crystal  symmetry  theory  resistivity scaling figure of merit ρλ for the best axis [×10⁻¹⁶ Ω m²]
FePd6Sn  P4/mmm  ML-DFT (r2SCAN)  17.6